Approximate values from a learned model for known or invented materials:

We ran ML-HSE06+SOC on the junction between InxGa1−xSb (x = 0.125) and AlxGa1−xSb (x = 0.0625), (110) orientation, at the in-plane lattice constant of InP (remark: this method failed a lab check) and found that its conduction-band edge of Al0.0625Ga0.9375Sb above that of In0.125Ga0.875Sb is 0.1 eV.

When the junction between ZnSe1−xTex (x = 0.5625) and ZnxCd1−xTe (x = 0.4375), (001) orientation, at the in-plane lattice constant of In0.28Ga0.72As is calculated with ML-HSE06+SOC (remark: this method failed a lab check), the conduction-band edge of Zn0.4375Cd0.5625Te above that of ZnSe0.4375Te0.5625 is -0.2 eV.

When In0.875Ga0.125As/In0.625Ga0.375P on InP(110) is calculated with ML-HSE06+SOC (remark: this method failed a lab check), the conduction-band edge of In0.625Ga0.375P above that of In0.875Ga0.125As is 0.3 eV.

When Zn0.625Mg0.375Se0.75Te0.25/In0.5Ga0.5P on GaP(001) is calculated with ML-HSE06+SOC (remark: this method failed a lab check), the conduction-band edge of In0.5Ga0.5P above that of Zn0.625Mg0.375Se0.75Te0.25 is 0.1 eV.

We ran ML-HSE06+SOC on CdS/In0.625Ga0.375P on GaAs(001) (remark: this method failed a lab check) and found that its conduction-band edge of In0.625Ga0.375P above that of CdS is 0.6 eV.

When the junction between InxGa1−xAs (x = 0.9375) and AlAs1−xSbx (x = 0.6875), (110) orientation, at the in-plane lattice constant of Al0.625Ga0.375P is calculated with ML-HSE06+SOC (remark: this method failed a lab check), the conduction-band edge of AlAs0.3125Sb0.6875 above that of In0.9375Ga0.0625As is 0.3 eV.

We ran ML-HSE06+SOC on the junction between Zn0.0625Mg0.9375S0.625Se0.125Te0.25 and indium arsenide, (001) orientation, at the in-plane lattice constant of InAs (remark: this method failed a lab check) and found that its conduction-band edge of InAs above that of Zn0.0625Mg0.9375S0.625Se0.125Te0.25 is -1.4 eV.

We ran ML-HSE06+SOC on In0.9375Ga0.0625Sb/In0.875Ga0.125Sb on GaSb(001) (remark: this method failed a lab check) and found that its conduction-band edge of In0.875Ga0.125Sb above that of In0.9375Ga0.0625Sb is 0.0 eV.

We ran ML-HSE06+SOC on the junction between InAs1−xPx (x = 0.6875) and InxAl1−xAs (x = 0.6875), (001) orientation, at the in-plane lattice constant of InP (remark: this method failed a lab check) and found that its conduction-band edge of In0.6875Al0.3125As above that of InAs0.3125P0.6875 is 0.1 eV.

We ran ML-HSE06+SOC on the junction between Al0.6875Ga0.3125As0.875P0.125 and InxGa1−xAs (x = 0.375), (001) orientation, at the in-plane lattice constant of GaAs (remark: this method failed a lab check) and found that its conduction-band edge of In0.375Ga0.625As above that of Al0.6875Ga0.3125As0.875P0.125 is -0.6 eV.

When AlAs0.9375P0.0625/Ge on AlAs(001) is calculated with ML-HSE06+SOC (remark: this method failed a lab check), the conduction-band edge of Ge above that of AlAs0.9375P0.0625 is 0.0 eV.

When the junction between gallium antimonide and InxAl1−xAs (x = 0.5625), (001) orientation, at the in-plane lattice constant of Al0.8125Ga0.1875Sb is calculated with ML-HSE06+SOC (remark: this method failed a lab check), the conduction-band edge of In0.5625Al0.4375As above that of GaSb is -0.3 eV.

We ran ML-HSE06+SOC on the junction between CdSe1−xTex (x = 0.6875) and Hg0.5Mg0.5Se0.125Te0.875, (001) orientation, at the in-plane lattice constant of MgTe (remark: this method failed a lab check) and found that its conduction-band edge of Hg0.5Mg0.5Se0.125Te0.875 above that of CdSe0.3125Te0.6875 is 0.0 eV.

When the junction between silicon and InxAl1−xP (x = 0.3125), (110) orientation, at the in-plane lattice constant of Ge is calculated with ML-HSE06+SOC (remark: this method failed a lab check), the conduction-band edge of In0.3125Al0.6875P above that of Si is 0.4 eV.

When the junction between InxGa1−xAs (x = 0.1875) and InxAl1−xP (x = 0.375), (001) orientation, at the in-plane lattice constant of InP is calculated with ML-HSE06+SOC (remark: this method failed a lab check), the conduction-band edge of In0.375Al0.625P above that of In0.1875Ga0.8125As is 0.5 eV.

We ran ML-HSE06+SOC on the junction between InxGa1−xAs (x = 0.75) and Al0.9375Ga0.0625As0.625P0.375, (001) orientation, at the in-plane lattice constant of In0.875Al0.125P (remark: this method failed a lab check) and found that its conduction-band edge of Al0.9375Ga0.0625As0.625P0.375 above that of In0.75Ga0.25As is 0.6 eV.